Machine-learning estimates, not calculations

The Sc(Hf)–Si(O) complex in HfO4Zr (space group Pc, monoclinic) (compositionally ordered alloy) was studied in surrogate HSE06 (remark: shallow levels aren't counted), where its trap depth E_c − E_t (+5/+3) equals 3.08 eV. The Nb(Mo)–Cl(i) complex in 2H-MoS2 (space group P63/mmc, hexagonal) was studied in surrogate HSE06 (remark: shallow levels aren't counted), where its trap depth E_c − E_t (0/-1) equals 0.16 eV. The As(N)–Si(N) complex in AlN was studied in surrogate HSE06 (remark: shallow levels aren't counted), where its trap depth E_c − E_t (+5/+3) equals 5.59 eV. Within ML-HSE06, the Cl(O)–P(Zn) complex in OZn (remark: shallow levels aren't counted) is found to have a trap depth E_c − E_t (+4/+2) of 1.37 eV. Within ML-estimated HSE06, the As(Si)–Te(O) complex in low quartz (O2Si) (remark: shallow levels aren't counted) is found to have a trap depth E_c − E_t (+3/+2) of 7.63 eV. Within ML-estimated HSE06, the C(Ga)–Y(Ga) complex in monoclinic Ga2O3 (remark: shallow levels aren't counted) is found to have a trap depth E_c − E_t (+2/+1) of 3.7 eV. Within ML-predicted HSE06, the As(O)–F(O) complex in alpha-Al2O3 (space group R-3c, rhombohedral) (remark: shallow levels aren't counted) is found to have a trap depth E_c − E_t (+6/+5) of 7.94 eV. Within ML-predicted HSE06, the Cd(Sn)–In(Sn) complex in α-OSn (space group P4/nmm, tetragonal) (remark: shallow levels aren't counted) is found to have a trap depth E_c − E_t (0/-1) of 0.49 eV. Within ML-predicted HSE06, Na on C's site next to interstitial vanadium (V, which isn't a vacancy) in C (space group Fd-3m) (remark: shallow levels aren't counted) is found to have a trap depth E_c − E_t (0/-1) of 2.54 eV. Within estimated HSE06, the B(In)–Hf(In) complex in bixbyite In2O3 (space group Ia-3, cubic) (remark: shallow levels aren't counted) is found to have a trap depth E_c − E_t (+2/+1) of 2.19 eV. The Se(F)–Co(i) complex in CaF2 (space group Fm-3m, cubic) was studied in estimated HSE06 (remark: shallow levels aren't counted), where its trap depth E_c − E_t (0/-1) equals 1.85 eV. Within ML-HSE06, the W(B)–Co(i) complex in BN (space group F-43m, cubic) (remark: shallow levels aren't counted) is found to have a trap depth E_c − E_t (+1/0) of 2.04 eV. Within ML-predicted HSE06, the Ba(Ge)–Li(Ge) complex in rutile GeO2 (space group P42/mnm, tetragonal) (remark: shallow levels aren't counted) is found to have a trap depth E_c − E_t (-4/-5) of 0.55 eV. Within ML-HSE06, the As(La)–La(i) complex in rhombohedral AlLaO3 (space group R-3c, rhombohedral) (remark: shallow levels aren't counted) is found to have a trap depth E_c − E_t (0/-1) of 1.26 eV. Within surrogate HSE06, N on O's site next to interstitial Cu in HfSiO4 (space group I41/amd) (remark: shallow levels aren't counted) is found to have a trap depth E_c − E_t (0/-2) of 0.95 eV.